Estimates for ideal, clean interfaces

With surrogate r²SCAN+rVV10, we obtain for the Pb(111)–matlockite-type BiOCl(001) interface (remark: this method failed a lab check: a work of adhesion's change between two substrates) a work of separation of 0.3 J/m².
Calculations on tetragonal Cu₂CdSnS₄(001)/cubic CdSe(100) with surrogate r²SCAN+rVV10 yield a work of separation of 0.4 J/m².
With surrogate r²SCAN+rVV10, we obtain for rhombohedral BiI₃(01-12)/hexagonal LaSeF(0001) a work of separation of 0.5 J/m².
With surrogate r²SCAN+rVV10, we obtain for hexagonal Zr(10-10)/hexagonal SrPd₅(11-21) a work of separation of 4 J/m².
Calculations on monoclinic HfZrO₄(001) [ferroelectric hafnia (100)]/ferroelectric orthorhombic HfO₂(110) with surrogate r²SCAN+rVV10 yield a work of separation of 2.4 J/m².
Calculations on orthorhombic Y₃Ge₄(001)/orthorhombic perovskite NdScO₃(100) with surrogate r²SCAN+rVV10 (remark: this method failed a lab check: work of separation) yield a work of separation of 1.6 J/m².
Calculations on trigonal Ti₂O(10-10)/trigonal Ag₂F(01-11) with surrogate r²SCAN+rVV10 yield a work of separation of 3.9 J/m².
Calculations on orthorhombic KAs(001)/rhombohedral RbIO₃(11-20) with surrogate r²SCAN+rVV10 yield a work of separation of 0.7 J/m².
With surrogate r²SCAN+rVV10, we obtain for trigonal Rb₂PtC₂(10-10)/hexagonal AlN(11-20) a work of separation of 0.4 J/m².
Calculations on body-centered cubic Nb(111)/orthorhombic Sr₂Si(010) with surrogate r²SCAN+rVV10 (remark: this method failed a lab check: work of separation) yield a work of separation of 2.3 J/m².
Calculations on cubic InSb(100)/rhombohedral CuAlO₂(11-20) with surrogate r²SCAN+rVV10 yield a work of separation of 0.7 J/m².
Calculations on P63/mmc Mg(0001) on P-3m1 Nd2O3(0001) with surrogate r²SCAN+rVV10 (remark: this method failed a lab check: work of separation) yield a work of separation of 0.7 J/m².
Calculations on R-3 ZnSnF6(11-20) on R-3 ZnPdF6(0001) with surrogate r²SCAN+rVV10 yield a work of separation of 0.2 J/m².
With surrogate r²SCAN+rVV10, we obtain for hexagonal Ru₂B₃(10-11)/cubic ZrRu(110) a work of separation of 5.1 J/m².
With surrogate r²SCAN+rVV10, we obtain for full-Heusler Co₂FeGa(100)/cubic Si(110) (remark: this method failed a lab check: work of separation) a work of separation of 3.9 J/m².
With surrogate r²SCAN+rVV10, we obtain for P63/mmc Hf(10-11) on Fddd TiGe2(001) a work of separation of 3.7 J/m².
With surrogate r²SCAN+rVV10, we obtain for RuAl(110) on IrO2(101) (rutile structure) (remark: this method has passed no lab check, and failed one on pairs that react) a work of separation of 3.7 J/m².
Calculations on cubic NaF(100)/rhombohedral CdCl₂(0001) with surrogate r²SCAN+rVV10 yield a work of separation of 0.2 J/m².
Calculations on Fm-3m PtIn2(110) on I4/mcm Pt3Ge(112) with surrogate r²SCAN+rVV10 yield a work of separation of 2.5 J/m².
Calculations on cubic Nb₃Sn(111)/body-centered cubic W(110) with surrogate r²SCAN+rVV10 yield a work of separation of 4.3 J/m².
With surrogate r²SCAN+rVV10, we obtain for orthorhombic YGe₃(001)/grossite CaAl₄O₇(110) (remark: this method failed a lab check: work of separation) a work of separation of 1.7 J/m².
Calculations on tetragonal TaRu(111)/tetragonal MgF₂(100) with surrogate r²SCAN+rVV10 (remark: this method failed a lab check: work of separation) yield a work of separation of 1 J/m².
Calculations on orthorhombic YGe(111)/orthorhombic PdGe(011) with surrogate r²SCAN+rVV10 yield a work of separation of 1.8 J/m².
Calculations on tetragonal Mo₅Ge₃(101)/tetragonal Hf₃Ge₂(110) with surrogate r²SCAN+rVV10 yield a work of separation of 4.2 J/m².
Calculations on orthorhombic SrSn(001)/hexagonal LiO(10-10) with surrogate r²SCAN+rVV10 (remark: this method failed a lab check: work of separation) yield a work of separation of 0.7 J/m².
With surrogate r²SCAN+rVV10, we obtain for Pm-3m BaMoO3(100) on Pnma Ir2Si(001) a work of separation of 2.1 J/m².
Calculations on orthorhombic Ni₂Si(100)/hexagonal PrBr₃(10-11) with surrogate r²SCAN+rVV10 (remark: this method failed a lab check: work of separation) yield a work of separation of 0.7 J/m².
With surrogate r²SCAN+rVV10, we obtain for tetragonal InBi(001)/cubic In₂O₃(100) (remark: this method failed a lab check: work of separation) a work of separation of 1 J/m².
Calculations on NaCl-type InTe(110)/tetragonal Si₃Ge(112) [diamond structure (110)] with surrogate r²SCAN+rVV10 (remark: this method failed a lab check: work of separation) yield a work of separation of 1.4 J/m².
Calculations on antifluorite Rh₂P(100)/cubic HfRu(111) with surrogate r²SCAN+rVV10 yield a work of separation of 4.8 J/m².
Calculations on face-centered cubic Al(100)/α-Ti₃SiC₂(10-12) with surrogate r²SCAN+rVV10 yield a work of separation of 2.8 J/m².
Calculations on P6/mmm LaZn5(10-10) on I4/mcm Hf2Ge(211) with surrogate r²SCAN+rVV10 yield a work of separation of 2.8 J/m².